Values estimated by a neural network for possibly hypothetical materials:

| Compound | Functional | Remark | Density (d) [g cm⁻³] |
|---|---|---|---|
| Sn0.68Ge0.17In0.12Si0.03O1.94 glass | ML-r2SCAN+rVV10 | a learned potential made the glass | 6.15 |